Please note that all values here are machine-learned estimates of the indicated method's results, not actual calculations or measurements. Some random noise has been added.

For a Br_O-Si_Sn pair in tetragonal SnO, ML-predicted HSE gives the association energy (neutral defects, positive if bound) as about 0.44 eV.
Note that the ML-predicted HSE binding energy (positive if they attract) (between neutral defects) for the Bi-Zn pair (Bi_{O}–Zn_{i}) in theta-alumina is 2.11 eV.
For an added S atom on top of the layer as a nearest neighbour of a single C adatom in monolayer MoSe₂, the pairing energy (isolated neutral defects minus neutral pair, positive if bound) at the ML-predicted HSE level of theory is about 1.5 eV.
Checked the ML-predicted HSE binding energy of the complex (positive if bound) for neutral defects for Sc on Cu's site next to Si on O's site in Cu2O (Pn-3m) and got about 1.0 eV.
